barium scandium nitride (Ba2ScN) (Pnma)
functional: ML-DFT-r2SCAN
cohesive energy E_c: 3.88 eV atom⁻¹

Hf3TaGaB4C3 (C2/m)
functional: ML-DFT-r2SCAN
cohesive energy E_c: 7.25 eV atom⁻¹

Rb4TeCl2 (Cmmm)
functional: ML-r2SCAN+rVV10
cohesive energy E_c: 2.91 eV atom⁻¹

silver platinum fluoride (Ag3PtF7) (Cm)
functional: ML-DFT-r2SCAN
cohesive energy E_c: 3.24 eV atom⁻¹

MnGe2Y3 (R3m)
functional: ML-DFT-r2SCAN
cohesive energy E_c: 4.62 eV atom⁻¹

RhPdAl2 intermetallic (Fm-3m)
functional: ML-DFT-r2SCAN
cohesive energy E_c: 5.19 eV atom⁻¹

La4Mg16Ni7PdAu12 (Cm)
functional: ML-r2SCAN+rVV10
cohesive energy E_c: 3.74 eV atom⁻¹

aluminum palladium oxide (Al4Pd3O12) (C2/m)
functional: ML-DFT-r2SCAN
cohesive energy E_c: 5.09 eV atom⁻¹

MgAu2Zn3 (Immm)
functional: ML-DFT-r2SCAN
cohesive energy E_c: 2.42 eV atom⁻¹

TaAl3FeIr intermetallic (P63/mmc)
functional: ML-DFT-r2SCAN
cohesive energy E_c: 5.55 eV atom⁻¹

ScGa4Ni6Sn (Imma)
functional: ML-DFT-r2SCAN
cohesive energy E_c: 4.28 eV atom⁻¹

Ti3Sc2Al4 intermetallic (C2/m)
functional: ML-DFT-r2SCAN
cohesive energy E_c: 4.39 eV atom⁻¹

SrIn3Bi2C6O18 (R-3)
functional: ML-DFT-r2SCAN
cohesive energy E_c: 5.30 eV atom⁻¹

La10Al9V3Sn22Ru6 (P4/mmm)
functional: ML-DFT-r2SCAN
cohesive energy E_c: 4.47 eV atom⁻¹

Sr8Ca3In10Pt8 intermetallic (P4/mbm)
functional: ML-DFT-r2SCAN
cohesive energy E_c: 3.90 eV atom⁻¹

BeSi2S (R3m)
functional: ML-DFT-r2SCAN
cohesive energy E_c: 4.38 eV atom⁻¹